Formula, Space group, System, Theory, Remark, Result
GdScO3(110) (Pnma)/LaAlO3(01-12) (R-3c), -, -, ML-r2SCAN+rVV10, this method failed a lab check, work of separation 2.6 J/m²
Hg2Zn3Te5, P-4m2, "Zn and Hg on each other's sites, charge: 0", ML-r2SCAN+rVV10, -, energy to exchange two nearby atoms -0.1 eV
TaWSi4, P-3m1, "Ta and W on each other's sites, charge: 0", ML-r2SCAN, -, energy to exchange two nearby atoms -0.1 eV
monoclinic ordered Mg0.1Zn0.15Hg0.75Te, P21, Zn-site Mo (Mo_Zn), ML-r2SCAN with HSE06 band edges, further charges may be stable, transition level above valence band (+1/0) 0.5 eV
tetragonal Ni3MnFe8O16, P-4m2, -, ML-r2SCAN+U, without LO-TO splitting, highest zone-center phonon 665 cm-1
Ge0.71Mg0.29O1.71 glass, -, -, ML-HSE06, a learned potential made the glass, predicted gap with tail states 4.5 eV
Pm-3m Ti3AlC(111) on I41/amd GdVO4(110), -, -, ML-r2SCAN+rVV10, this method failed a lab check, work of separation 2.6 J/m²
InP1−xSbx (x = 0.625)/In0.125Al0.4375Ga0.4375Sb heterojunction (substrate: In0.5625Ga0.4375As(001)), -, -, ML-HSE06 + SOC, this method failed a lab check, electron barrier from the first layer into the second 0.6 eV
BaAl4Zn2Co4, P-6m2, -, ML-r2SCAN, -, bulk modulus 80 GPa
monolayer GeS on 1T-TaS2, -, -, ML-r2SCAN+rVV10, -, unrelaxed work of separation 0.3 J/m²
ML ZrS2 on a NbC(100) electrode, -, -, ML-r2SCAN+rVV10 with HSE06 band edges, this method failed a lab check, electron barrier 0.3 eV
tetragonal LiMg2AlS4, I-42m, (1 1 0) surface, ML-r2SCAN+rVV10, -, surface energy 0.8 J/m2
Zr3Ir2, P4/mbm, -, ML-r2SCAN, -, resistivity at 300 K 95 μΩ cm
β-AlGaO3/β-(AlxIn1−x)2O3 (x = 0.75) heterojunction (substrate: β-Al0.5Ga1.5O3(001)), -, -, an ML model of a dielectric-dependent hybrid + SOC, this method failed a lab check, hole barrier from the first layer into the second 0.1 eV
amorphous Al54Si25Y21 oxynitride with 25% N, -, -, ML-HSE06, a learned potential made the glass, predicted gap with tail states 4.3 eV
Ta0.43Si0.42Y0.09Ti0.06O2.17 glass, -, -, an ML model of a learned potential, -, density 4.7 g/cm³